ML-r²SCAN gives amorphous Fe₄₉Co₁₃Nb₁₂B₂₆ (at.%) (remark: a learned potential made the glass; the modulus is about 15% above a fully relaxed glass's) a Young's modulus E of 187 GPa.
ML-r2SCAN+rVV10 predicts that amorphous Hf47Si33Ti13Ba7 oxide (remark: a learned potential made the glass) has a Young's modulus E of 97 GPa.
ML-r2SCAN+rVV10 predicts that amorphous (Y₂O₃)₀.₅₁(Nb₂O₅)₀.₃₆(Al₂O₃)₀.₁₃ (remark: a learned potential made the glass) has a Young's modulus E of 107 GPa.
ML-r²SCAN predicts that amorphous Nb₆₄Ti₉N₂₇ (at.%) (remark: a learned potential made the glass; the modulus is about 15% above a fully relaxed glass's) has a Young's modulus E of 185 GPa.
ML-r2SCAN+rVV10 predicts that amorphous Si₀.₅₉Mg₀.₄₁O₁.₁₉₆N₀.₂₆₃ (remark: a learned potential made the glass) has a Young's modulus E of 114 GPa.
ML-r2SCAN+rVV10 gives amorphous (ZrO₂)₀.₄₂₉(HfO₂)₀.₃₈₁(Al₂O₃)₀.₁₄₉(Lu₂O₃)₀.₀₄₂ (remark: a learned potential made the glass) a Young's modulus E of 143 GPa.
ML-r2SCAN+rVV10 predicts that amorphous Si₀.₆₉Mg₀.₃₁O₁.₂₉₃N₀.₂₆₅ (remark: a learned potential made the glass) has a Young's modulus E of 106 GPa.
ML-r2SCAN+rVV10 predicts that amorphous Sb₄₁Se₃₂S₂₇ (at.%) (remark: a learned potential made the glass) has a Young's modulus E of 19 GPa.
ML-r²SCAN gives amorphous Ca₃₇Zr₃₃Hf₂₄Cu₆ (at.%) (remark: a learned potential made the glass; the modulus is about 15% above a fully relaxed glass's) a Young's modulus E of 35 GPa.
ML-r2SCAN+rVV10 predicts that amorphous Ag₃₀Sb₁₇Te₅₃ (at.%) (remark: a learned potential made the glass) has a Young's modulus E of 30 GPa.
ML-r2SCAN+rVV10 gives amorphous Sb13Zn14Se73 (remark: a learned potential made the glass) a Young's modulus E of 20 GPa.
ML-r2SCAN+rVV10 gives amorphous Si₀.₈₇La₀.₁₃O₀.₄₇₈N₀.₉₇₁ (remark: a learned potential made the glass) a Young's modulus E of 164 GPa.
ML-r2SCAN+rVV10 gives amorphous (Ta₂O₅)₀.₄₉₂(HfO₂)₀.₃₁₇(Bi₂O₃)₀.₀₉₅(GeO₂)₀.₀₉₅ (remark: a learned potential made the glass) a Young's modulus E of 93 GPa.
ML-r2SCAN+rVV10 gives amorphous (Nb₂O₅)₀.₂₆₃(La₂O₃)₀.₂₄₁(ZrO₂)₀.₂₈₆(TiO₂)₀.₂₁₁ (remark: a learned potential made the glass) a Young's modulus E of 93 GPa.
ML-r2SCAN+rVV10 predicts that amorphous Ge₄₁Sb₁₆Te₂₅S₁₈ (at.%) (remark: a learned potential made the glass) has a Young's modulus E of 32 GPa.
ML-r2SCAN+rVV10 predicts that amorphous (SnO₂)₀.₅₈₂(Ga₂O₃)₀.₂₁₂(WO₃)₀.₂₀₆ (remark: a learned potential made the glass) has a Young's modulus E of 105 GPa.
ML-r2SCAN+rVV10 predicts that amorphous Nb₁₁Sb₄₂Te₄₇ (at.%) (remark: a learned potential made the glass) has a Young's modulus E of 25 GPa.
ML-r2SCAN+rVV10 gives amorphous W₇₅Hf₁₀Se₁₅ (at.%) (remark: a learned potential made the glass) a Young's modulus E of 154 GPa.
ML-r2SCAN+rVV10 predicts that amorphous S77Hf23 oxynitride with 80% N (remark: a learned potential made the glass) has a Young's modulus E of 97 GPa.
ML-r2SCAN+rVV10 gives amorphous Ge37As27Se36 (remark: a learned potential made the glass) a Young's modulus E of 32 GPa.
ML-r2SCAN+rVV10 gives amorphous Al61Zr27Hf12 oxide (remark: a learned potential made the glass) a Young's modulus E of 150 GPa.
ML-r2SCAN+rVV10 predicts that amorphous Ga38Si9Se53 (remark: a learned potential made the glass) has a Young's modulus E of 41 GPa.
ML-r2SCAN+rVV10 predicts that amorphous In48Ag26Al26 oxide (remark: a learned potential made the glass) has a Young's modulus E of 97 GPa.
ML-r²SCAN predicts that amorphous Ni₅₁Co₃₅B₁₄ (at.%) (remark: a learned potential made the glass; the modulus is about 15% above a fully relaxed glass's) has a Young's modulus E of 140 GPa.
ML-r2SCAN+rVV10 predicts that amorphous Nb43B21P20Zr16 oxide (remark: a learned potential made the glass) has a Young's modulus E of 64 GPa.
ML-r2SCAN+rVV10 gives amorphous (Bi₂O₃)₀.₂₃₄(Y₂O₃)₀.₂₂₇(ZrO₂)₀.₄₃₈(Lu₂O₃)₀.₁₀₂ (remark: a learned potential made the glass) a Young's modulus E of 89 GPa.
ML-r²SCAN predicts that amorphous Y₄₉Zr₁₇Hf₁₃B₂₁ (at.%) (remark: a learned potential made the glass; the modulus is about 15% above a fully relaxed glass's) has a Young's modulus E of 56 GPa.
ML-r2SCAN+rVV10 gives amorphous (ZrO₂)₀.₅₀₅(TiO₂)₀.₄₄₂(Ta₂O₅)₀.₀₅₃ (remark: a learned potential made the glass) a Young's modulus E of 128 GPa.
ML-r²SCAN gives amorphous Ta₅₆Ga₇B₂₁P₁₆ (at.%) (remark: a learned potential made the glass; the modulus is about 15% above a fully relaxed glass's) a Young's modulus E of 213 GPa.
ML-r2SCAN+rVV10 gives amorphous Bi₃₁Zr₁₆S₅₃ (at.%) (remark: a learned potential made the glass) a Young's modulus E of 35 GPa.
ML-r2SCAN+rVV10 predicts that amorphous Ge74Ni26 oxide (remark: a learned potential made the glass) has a Young's modulus E of 54 GPa.
ML-r2SCAN+rVV10 predicts that amorphous Ge₂₆Sb₃₁Se₄₃ (at.%) (remark: a learned potential made the glass) has a Young's modulus E of 27 GPa.